Machine-learning estimates, not calculations

[estimated DFT-HSE06] 4H-silicon carbide, defect pair of the chlorine interstitial and gallium at the silicon position: binding energy of the complex for (Ga_Si-Cl_i)^{-2} formed from Ga_Si^{-1} + Cl_i^{-1} (energy cost of separating the pair) = -0.14 eV